compound; theory; remark; hole barrier from the first layer into the second [eV]
ZnCdSe (Zn content 43.75%)/In0.3125Al0.6875As0.875P0.125, strained to GaAs0.5625Sb0.4375 (001); ML-HSE06 with spin–orbit coupling; this method failed a lab check; -0.54
In0.5Ga0.5Sb/In0.1875Al0.8125As0.4375Sb0.5625 on Zn0.875Cd0.125Se(001); ML-HSE06 with spin–orbit coupling; this method failed a lab check; 0.89
AlP0.75Sb0.25/In0.0625Ga0.9375As0.875P0.125 on GaAs(001); ML-HSE06 with spin–orbit coupling; this method failed a lab check; -0.30
In0.1875Al0.5625Ga0.25As/In0.75Al0.25As0.75P0.25, strained to InP (001); ML-HSE06 with spin–orbit coupling; this method failed a lab check; 0.00
ZnCdSe (Zn content 50%)/Al0.1875Ga0.8125As0.6875Sb0.3125, strained to InP (001); ML-HSE06 with spin–orbit coupling; this method failed a lab check; -1.13
GaPSb (Sb content 75%)/InAlAs (In content 12.5%), strained to InP (001); ML-HSE06 with spin–orbit coupling; this method failed a lab check; 0.93
InGaAs (In content 25%)/SiGe (Ge content 31.25%), strained to Si0.3125Ge0.6875 (001); ML-HSE06 with spin–orbit coupling; this method failed a lab check; 0.13
GaSb/Al0.9375Ga0.0625As0.625Sb0.375, strained to In0.525Ga0.475P (001); ML-HSE06 with spin–orbit coupling; this method failed a lab check; 1.06
GaAsSb (Sb content 87.5%)/Zn0.375Hg0.625Se0.75Te0.25, strained to In0.375Ga0.625As (001); ML-HSE06 with spin–orbit coupling; this method failed a lab check; 0.73
GaAsSb (Sb content 31.25%)/SiGe (Ge content 62.5%), strained to Si0.6875Ge0.3125 (001); ML-HSE06 with spin–orbit coupling; this method failed a lab check; 0.29
In0.8125Ga0.1875P/In0.6875Ga0.3125As0.5P0.5 on InP(001); ML-HSE06 with spin–orbit coupling; this method failed a lab check; -0.20
AlGaN (Al content 56.25%)/InAlN (In content 12.5%), strained to GaN (0001); ML-HSE06 with spin–orbit coupling; this method failed a lab check; 0.09